Estimates for ideal, clean interfaces

tetragonal TaP (001)/orthorhombic NiSi (001) stack by ML-estimated r2SCAN+rVV10 => work of separation W_sep 4.35 J/m2
Pm-3m ScPt3(110) on P6222 NbGe2(10-10) by ML-estimated r2SCAN+rVV10 => work of separation W_sep 4.03 J/m2
P63/mmc K3Sb(10-10) on Fddd RuAl2(001) by ML-estimated r2SCAN+rVV10 => work of separation W_sep 0.75 J/m2
tetragonal HgCdTe2 (100) [zincblende (110)]/orthorhombic KO (010) stack by ML-estimated r2SCAN+rVV10 => work of separation W_sep 0.31 J/m2
P4/mmm CoPt(101) on Imma BaAg2(011) by ML-estimated r2SCAN+rVV10 => work of separation W_sep 2.12 J/m2
orthorhombic FeAl3Si2 (001)/hexagonal PtSn (10-11) stack by ML-estimated r2SCAN+rVV10 => work of separation W_sep 3.55 J/m2
cubic LaRh2 (111)/rhombohedral Bi (0001) stack by ML-estimated r2SCAN+rVV10 => work of separation W_sep 2.06 J/m2
orthorhombic ZrTe5 (010)/monoclinic Y2Si2O7 (110) stack by ML-estimated r2SCAN+rVV10 (remark: this method failed a lab check: work of separation) => work of separation W_sep 0.26 J/m2
Im-3m Li(110) on Fm-3m LaSb(100) by ML-estimated r2SCAN+rVV10 => work of separation W_sep 1.03 J/m2
orthorhombic NiGe (001)/rhombohedral ZnSnF6 (01-12) stack by ML-estimated r2SCAN+rVV10 (remark: this method failed a lab check: work of separation) => work of separation W_sep 0.6 J/m2
P21/c Ba2Bi2O5(100) on Fm-3m Rb2TeCl6(111) by ML-estimated r2SCAN+rVV10 => work of separation W_sep 0.33 J/m2
Pm-3m Ti3InN(100) on Fm-3m TaN(100) by ML-estimated r2SCAN+rVV10 => work of separation W_sep 2.92 J/m2